Task: estimate the ML-r2SCAN+rVV10 result for an orthorhombic SrGd2O4 (001)/orthorhombic BiTi8O7 (010) junction (remark: this method failed a lab check).
Answer: work of separation per unit area 1.54 J/m²